β-AlGaO3/β-(AlxGa1−x)2O3 (x = 0.375) heterojunction, (010) orientation, at the in-plane lattice constant of β-Al0.25In0.25Ga1.5O3
functional: an ML model of a dielectric-dependent hybrid with spin–orbit coupling
remark: this method failed a lab check
conduction band offset of β-Al0.75Ga1.25O3 with respect to β-AlGaO3: -0.30 eV

LaScO3/PbTiO3 on KTaO3(001)
functional: an ML model of a dielectric-dependent hybrid with spin–orbit coupling
remark: this method failed a lab check
conduction band offset of PbTiO3 with respect to LaScO3: -2.78 eV

Ca0.5Pb0.5GeO3/Ba0.5Ca0.5HfO3 on KTaO3(001)
functional: an ML model of a dielectric-dependent hybrid with spin–orbit coupling
remark: this method failed a lab check
conduction band offset of Ba0.5Ca0.5HfO3 with respect to Ca0.5Pb0.5GeO3: 3.20 eV

LaAlxSc1−xO3 (x = 0.25)/PbZrxHf1−xO3 (x = 0.5) heterojunction, (001) orientation, at the in-plane lattice constant of Sr0.5Ca0.5SnO3
functional: an ML model of a dielectric-dependent hybrid with spin–orbit coupling
remark: this method failed a lab check
conduction band offset of PbZr0.5Hf0.5O3 with respect to LaAl0.25Sc0.75O3: -2.33 eV

β-Al0.75In0.5Ga0.75O3/β-(InxGa1−x)2O3 (x = 0.125) heterojunction, (010) orientation, at the in-plane lattice constant of β-Ga2O3
functional: an ML model of a dielectric-dependent hybrid with spin–orbit coupling
remark: this method failed a lab check
conduction band offset of β-In0.25Ga1.75O3 with respect to β-Al0.75In0.5Ga0.75O3: -0.19 eV

LaxBi1−xAlO3 (x = 0.5)/NaTaO3 heterojunction, (001) orientation, at the in-plane lattice constant of Ba0.5Sr0.5TiO3
functional: an ML model of a dielectric-dependent hybrid with spin–orbit coupling
remark: this method failed a lab check
conduction band offset of NaTaO3 with respect to La0.5Bi0.5AlO3: -0.28 eV

PbSnO3/LaAl0.5Sc0.5O3 on BaSnO3(001)
functional: an ML model of a dielectric-dependent hybrid with spin–orbit coupling
remark: this method failed a lab check
conduction band offset of LaAl0.5Sc0.5O3 with respect to PbSnO3: 2.55 eV

SrSnO3/KTaO3 on PrScO3(001)
functional: an ML model of a dielectric-dependent hybrid with spin–orbit coupling
remark: this method failed a lab check
conduction band offset of KTaO3 with respect to SrSnO3: -0.18 eV